ML-r2SCAN gives CsZnP3O9 [I-42m] (temp. 300 K) a κ_lat without phonon-isotope scattering of 1.12 W/mK.
ML-r2SCAN gives Ga3BiO6 [R-3] an isotopically pure average lattice thermal conductivity at 300 K (r2SCAN, BTE) of 2.45 W/mK.
ML-r2SCAN predicts that Y2CdO4 [Pnma] (temperature: 300) has an isotopically pure average lattice thermal conductivity at 300 K (r2SCAN, BTE) of 2.37 W/mK.
ML-r2SCAN predicts that PaS3 [P2_1/m] has an isotopically pure average lattice thermal conductivity at 300 K (r2SCAN, BTE) of 4.9 W/mK.
ML-r2SCAN predicts that Gd2(CN2)3 [R-3c] (at 300 K) has a κ_lat without phonon-isotope scattering of 2.28 W/mK.
ML-r2SCAN predicts that dimagnesium titanate (Mg2TiO4) [Pbam] (temp. 300 K) has a κ_lat without phonon-isotope scattering of 6.8 W/mK.
ML-r²SCAN+U predicts that β-disodium manganese diphosphate (temp. 300 K) has a κ_lat without phonon-isotope scattering of 1.26 W/mK.
ML-r2SCAN predicts that Mg6ZnCd2S9 [Ima2] (at 300 K) has a κ_lat without phonon-isotope scattering of 8.6 W/mK.
ML-r2SCAN predicts that C17H9ClO3 [P-1] (temperature: 300) has an isotopically pure average lattice thermal conductivity at 300 K (r2SCAN, BTE) of 1.64 W/mK.
ML-r2SCAN predicts that LaGaTeO6 [P-31c] has an isotopically pure average lattice thermal conductivity at 300 K (r2SCAN, BTE) of 6.7 W/mK.
ML-r²SCAN+U gives Ga2VO4 [Imma] (temp. 300 K) a κ_lat without phonon-isotope scattering of 23.3 W/mK.
ML-r²SCAN+rVV10 gives FrCuThS3 [Cmcm] an isotopically pure average lattice thermal conductivity at 300 K (r2SCAN, BTE) of 1.99 W/mK.
ML-r²SCAN+rVV10 predicts that SrBiCuSe3 [P2_1/m] (temp. 300 K) has a κ_lat without phonon-isotope scattering of 1.11 W/mK.
ML-r2SCAN gives Ba4V4O11 [P1] (temp. 300 K) a κ_lat without phonon-isotope scattering of 2.45 W/mK.
ML-r2SCAN predicts that TiZnCd2TeSeO11 [P-1] (temperature: 300) has an isotopically pure average lattice thermal conductivity at 300 K (r2SCAN, BTE) of 2.82 W/mK.
ML-r2SCAN predicts that AgH2As3O9 [P-1] (temp. 300 K) has a κ_lat without phonon-isotope scattering of 1.43 W/mK.
ML-r²SCAN+rVV10 gives In3As2P [I-4m2] (at 300 K) a κ_lat without phonon-isotope scattering of 30.5 W/mK.
ML-r²SCAN+rVV10 predicts that Lu3BiS6 [R-3] (temp. 300 K) has a κ_lat without phonon-isotope scattering of 2.91 W/mK.
ML-r²SCAN+rVV10 predicts that magnesium indate (MgIn2O4) [C2/m] has an isotopically pure average lattice thermal conductivity at 300 K (r2SCAN, BTE) of 11.7 W/mK.
ML-r²SCAN+rVV10 predicts that CsBaPS4 [Pnma] (at 300 K) has a κ_lat without phonon-isotope scattering of 0.57 W/mK.
ML-r²SCAN+rVV10 gives NaYBeTe3 [Cmcm] (temp. 300 K) a κ_lat without phonon-isotope scattering of 1.07 W/mK.
ML-r²SCAN+rVV10 gives germanium(IV) sulfide (GeS2) [P-3m1] (temp. 300 K) a κ_lat without phonon-isotope scattering of 10.2 W/mK.
ML-r²SCAN+rVV10 predicts that SrAu2Se2 [I4_1/amd] (temp. 300 K) has a κ_lat without phonon-isotope scattering of 1.14 W/mK.
ML-r2SCAN predicts that Sr9ScAgTe12Pt4 [F-43m] (temp. 300 K) has a κ_lat without phonon-isotope scattering of 0.47 W/mK.